Throughout this document, values are a machine-learned model's estimates of what the named functional would produce, not calculations or measurements. Some random noise has been added.

The estimated r2SCAN+rVV10 number for the separation energy per unit area (after relaxation, impurity kept on the side that minimizes the energy) of Ru(0001) deposited over a sheet density of 1.3e15 C atoms per cm² on Hf-ended HfB2(0001) (aluminium diboride structure) (remark: this method has passed no lab check, and failed one on pairs that react) is 4.2 J/m².
We report the estimated HSE06 complex binding energy (sum of the two neutral formation energies minus that of the neutral pair) for a defect pair in wurtzite GaN with P occupying one Ga site next to the P-on-N substitution as about 1.46 eV.
Question: For Pd5B2 on Si(111) with an interstitial Li atom at the interface (remark: an idealized interface), what is the segregation energy (final minus initial energy as the dopant leaves the semiconductor interior for the best interface site) in estimated r2SCAN? Answer: about -1.33 eV.
Entry for one Hf atom in an interstitial position with the H interstitial as its nearest neighbour in silicon: estimated HSE06 defect binding energy (pair and separate parts all uncharged, positive means bound) = 1.8 eV.
The estimated HSE06 result for the total binding energy (energy released on assembling the neutral cluster from isolated neutral defects) of a complex of one vacancy and one Be and three P on adjoining lattice sites in Ge is 5.1 eV.
For Si2N2O with one Hf atom in place of a host N atom sitting right next to a single Pd atom replacing N, the complex binding energy (sum of the two neutral formation energies minus that of the neutral pair) at the estimated HSE06 level of theory is 0.62 eV.
System: Ru(0001) deposited over 4.9e14 N atoms per square centimetre on Al2SiO5(001) (andalusite structure) (remark: this method failed a lab check: a work of adhesion's change between two substrates); functional: estimated r2SCAN+rVV10; work of separation after relaxation: 1.0 J/m².
Based on estimated r2SCAN+rVV10, the interfacial work of separation for Mg(0001) in contact with FeB-type TiB(101) across an interface containing a sheet density of 7.8e14 H atoms per cm² (remark: this method has passed no lab check, and failed one on pairs that react) is estimated at about 1.27 J/m².
Checked the estimated r2SCAN relaxed work of separation for CuZn(110) deposited over 0.58 ML of H on rock salt-type MgO(110) (remark: not checked against measurements) and got about 1.14 J/m².
Estimated HSE06 puts the neutral-interstitial binding energy for the B_i defect bound to the vacancy-dopant cluster P4V in germanium at 2.63 eV.
Estimated HSE06 puts the binding energy (drop in energy from two distant neutral defects to one neutral pair) for an extra Hf atom between lattice sites in the first coordination shell of Pt occupying one Si site in 3C-SiC at 4.5 eV.
